ML-r2SCAN+rVV10 predicts that Na10H14ClMnN5O5 (P-1) has an estimated dE_g/d ln V of -1.68 eV. ML-r2SCAN+rVV10 predicts that Pt₂SeS₃ (C2/m) has an estimated dE_g/d ln V of 4.31 eV. ML-DFT (r2SCAN) predicts that Dy₁₁Y₃Co₂O₂₄ (dysprosium yttrium cobalt oxide) (P3) (remark: 4f levels left out) has an estimated dE_g/d ln V of -0.20 eV. ML-r2SCAN+U gives Ba2VOF6 (Cc) an estimated dE_g/d ln V of 0.69 eV. ML-DFT (r2SCAN) gives Al₂Ge₃Te₃ (R3̄) an estimated dE_g/d ln V of 1.44 eV. ML-DFT (r2SCAN) gives Ca₂YRuO₄F₂ (P2₁2₁2₁) an estimated dE_g/d ln V of 0.45 eV. ML-DFT (r2SCAN) predicts that Ag₂AuZnF₆ (silver gold zinc fluoride) (C2/m) has an estimated dE_g/d ln V of 0.90 eV. ML-r2SCAN+rVV10 predicts that Zr₂PS₁₀ (P2₁2₁2) has an estimated dE_g/d ln V of 0.78 eV.